Estimates for ideal, clean interfaces

[surrogate r2SCAN+rVV10] Ag (100) (Fm-3m) on Th2N2Te (103) (I4/mmm) (remark: this method failed a lab check: work of separation): work of separation = 1.1 J/m²
[surrogate r2SCAN+rVV10] InSe (0001) (R3m) on Na2Se (111) (Fm-3m): work of separation = 0.2 J/m²
[surrogate r2SCAN+rVV10] ZnCr2O4 (100) (Fd-3m) on C (100) (Fd-3m): work of separation = 4.91 J/m²
[surrogate r2SCAN+rVV10] NbN (10-10) (P-6m2) on Li2PdO2 (011) (Immm) (remark: this method failed a lab check: work of separation): work of separation = 0.87 J/m²
[surrogate r2SCAN+rVV10] Cmcm SrSn(001) on Immm RbO(001) (remark: this method failed a lab check: work of separation): work of separation = 0.27 J/m²
[surrogate r2SCAN+rVV10] NbAs (001) (I41md) on KAlF4 (001) (P4/mbm) (remark: this method failed a lab check: work of separation): work of separation = 0.15 J/m²
[surrogate r2SCAN+rVV10] In (001) (I4/mmm) on V6Si5 (010) (Ibam): work of separation = 2.17 J/m²
[surrogate r2SCAN+rVV10] Rh (100) (Fm-3m) on IrGe4 (0001) (P3121): work of separation = 4.27 J/m²
[surrogate r2SCAN+rVV10] PrB6 (111) (Pm-3m) on Pt2Ge (11-21) (P-62m): work of separation = 2.24 J/m²
[surrogate r2SCAN+rVV10] MgH2 (101) (P42/mnm) on Ge (111) (Fd-3m): work of separation = 1.06 J/m²
[surrogate r2SCAN+rVV10] Ba3SnO (100) (Pm-3m) on IrSi (011) (Pnma): work of separation = 2.09 J/m²
[surrogate r2SCAN+rVV10] PrCd (110) (Pm-3m) on B13C2 (01-15) (R-3m): work of separation = 3.07 J/m²